Estimates from a network trained on simulations for possibly hypothetical materials (not simulated directly).

[ML-r²SCAN with HSE06's shift] amorphous (SiO2)0.802(Na2O)0.198 (remark: a learned potential made the glass; this method failed a lab check): estimated Tauc gap = 5.92 eV
[ML-r²SCAN+rVV10 with HSE06 band edges] Mg2Sn2As3P (No. 5), Pt_i center, at the defect's most favorable μ limit (remark: further charges may be stable): formation energy with Fermi level in mid gap = 2.50 eV
[ML-r2SCAN] K5Fe4Si4O16F (No. 82): estimated band gap = 2.46 eV
[ML-r²SCAN+rVV10] HfSe2 monolayer on a CoSi2(110) electrode: unrelaxed work of separation = 0.56 J/m²